These calculated values have been blurred a little, so none is exact

Formula	Symmetry	System	Theory	Remark	Result
bixbyite In2O3	-	complex of a hafnium substitutional on indium and a fluorine substitutional on oxygen	approximate HSE06	-	pair binding energy (> 0 is attractive) for F(O)• + Hf(In)• -> (F(O)–Hf(In))•• -0.15 eV
monoclinic ZrO2	#14	complex of a vacancy on the zirconium sublattice and a silicon substitutional on zirconium	approximate HSE06	Si_Zr–v_Zr(-4) may not be converged; v_Zr can rearrange into a lower defect	pair binding energy (> 0 is attractive) for Si(Zr)× + V(Zr)′′′′ -> (Si(Zr)–V(Zr))′′′′ 2.22 eV
monoclinic HfO2	-	complex of interstitial copper and a tin substitutional on hafnium	approximate HSE06	-	pair binding energy (> 0 is attractive) for Sn(Hf)× + Cu(i)•• -> (Sn(Hf)–Cu(i))•• 0.02 eV
3C-SiC	-	complex of a vacancy on the silicon sublattice and a phosphorus substitutional on silicon	approximate HSE06	P_Si–v_Si can rearrange into a lower defect	(0/−1) CTL below the CBM 0.66 eV
HfZrO4	#7	complex of a strontium substitutional on hafnium and a strontium substitutional on hafnium, atomically ordered alloy	approximate HSE06	-	pair binding energy (> 0 is attractive) for Sr(Hf)′′ + Sr(Hf)× -> (Sr(Hf)–Sr(Hf))′′ 0.52 eV
ZnO	-	complex of a vacancy on the zinc sublattice and a lithium substitutional on zinc	approximate HSE06	a level of Li_Zn(0) may be missing; Li_Zn probably holds its hole too weakly here	pair binding energy (> 0 is attractive) for neutral defects 1.07 eV
GaN	P63mc	As migration by the vacancy mechanism, wurtzite, on N's site, paired with a vacancy of N, charge +1	approximate HSE06	-	migration energy (Em) for three-dimensional transport 4.33 eV
beta-Ga2O3	-	complex of interstitial hydrogen and a vacancy on the oxygen sublattice	approximate HSE06	the atom fills the vacancy	(+3/+1) CTL below the CBM 1.82 eV
Ge	-	tellurium–vacancy pair moving on the germanium sublattice, -2 charge state	approximate r2SCAN	-	migration energy (Em) for three-dimensional transport 1.33 eV
beta-Si3N4	-	complex of silicon on the nitrogen site and a magnesium substitutional on silicon	approximate HSE06	-	pair binding energy (> 0 is attractive) for neutral defects 5.91 eV
alpha-SnO	P4/nmm	Ga on Sn's site next to interstitial H	approximate HSE06	-	pair binding energy (> 0 is attractive) for neutral defects 2.19 eV
cubic diamond (C)	-	arsenic on a lattice site	approximate HSE06	-	(+1/0) CTL above the VBM 5.61 eV
alpha-quartz SiO2	-	complex of a hafnium substitutional on silicon and a carbon substitutional on oxygen	approximate HSE06	C_O–Hf_Si(+3) has rearranged away from the named sites; C_O–Hf_Si(+3) may not be converged; the host may rearrange around C_O–Hf_Si(+3)	pair binding energy (> 0 is attractive) for C(O)•• + Hf(Si)× + h⁺ -> (C(O)–Hf(Si))••• 2.21 eV
LaAlO3	R-3c	H migration by the interstitial mechanism, rhombohedral, charge -1	approximate r2SCAN	-	2D migration barrier in the (0 0 1) plane 1.2 eV
MgO	-	complex of interstitial hydrogen and a vacancy on the magnesium sublattice	approximate HSE06	-	(−1/−3) CTL above the VBM 6.9 eV
ZnSe	-	selenium divacancy	approximate HSE06	-	pair binding energy (> 0 is attractive) for V(Se)× + V(Se)× -> (V(Se)–V(Se))× 0.58 eV
alpha-Al2O3	#167	complex of a magnesium substitutional on aluminum and a carbon substitutional on aluminum	approximate HSE06	-	pair binding energy (> 0 is attractive) for C(Al)• + Mg(Al)× -> (C(Al)–Mg(Al))• 0.96 eV
AlN	-	cadmium substitutional on aluminum	approximate HSE06	-	(+1/0) CTL above the VBM 0.42 eV
Si	-	complex of interstitial hydrogen and a single vacancy	approximate HSE06	-	pair binding energy (> 0 is attractive) for neutral defects 2.67 eV
hexagonal La2O3	-	complex of a vacancy on the lanthanum sublattice and a silicon substitutional on lanthanum	approximate HSE06	the host may rearrange around Si_La–v_La(+1); Si_La–v_La can rearrange into a lower defect; the host may rearrange around v_La(0)	pair binding energy (> 0 is attractive) for Si(La)• + V(La)× -> (Si(La)–V(La))• 0.77 eV
HfSiO4	#141	complex of a titanium substitutional on hafnium and a boron substitutional on silicon	approximate HSE06	-	(−1/−2) CTL above the VBM 3.85 eV
cubic Y2O3	Ia-3	Zr on Y's site next to a vacancy of Y	approximate HSE06	-	pair binding energy (> 0 is attractive) for Zr(Y)• + V(Y)′′′ -> (Zr(Y)–V(Y))′′ 1.31 eV
2H-WS2	P63/mmc	C on S's site next to Nb on W's site	approximate HSE06	-	pair binding energy (> 0 is attractive) for C(S)′ + Nb(W)′ -> (C(S)–Nb(W))′′ -0.93 eV
CdTe	-	complex of a vacancy on the tellurium sublattice and a gallium substitutional on cadmium	approximate HSE06	-	(+1/−1) CTL above the VBM 2.07 eV
2H-MoS2	-	complex of a vacancy on the sulfur sublattice and a tantalum substitutional on molybdenum	approximate HSE06	at or just beyond a band edge in HSE06	(0/−1) CTL above the VBM 0.91 eV